Rough figures, taken from calculations and perturbed at random.

With approximate r2SCAN, the barrier height for electrons going from GaN to In0.25Ga0.75N for the In0.25Ga0.75N/GaN(0001) interface is -0.6 eV.
The value we adopt for the approximate HSE06 transition level ε(-/2-) measured from the VBM of O_S-C_S in 2H-MoS2 (remark: C_S–O_S(-1) has its parts in two layers; at or just beyond a band edge in HSE06) is about 1.2 eV.
We consider V_Ti-La_Sr in antiferrodistortive SrTiO3 (remark: sensitive to the host's soft mode; the perfect host can distort, which the reference lacks; the host may rearrange around La_Sr–v_Ti(+1); La_Sr–v_Ti can rearrange into a lower defect), for which the approximate HSE06 transition level ε(+/3-) measured down from the CBM is 2.1 eV.
Approximate HSE06 puts the transition level ε(+/0) measured from the VBM for N_O-F_O in cubic Y2O3 at about 1.52 eV.
With the approximate HSE06 functional, the change in the band offsets of Al0.25Ga0.75N relative to GaN for Al0.25Ga0.75N on (0001) GaN with As substitution for N at the interface (incorporated dose: 2.85x10^14 at/cm2) works out to -0.2 eV.
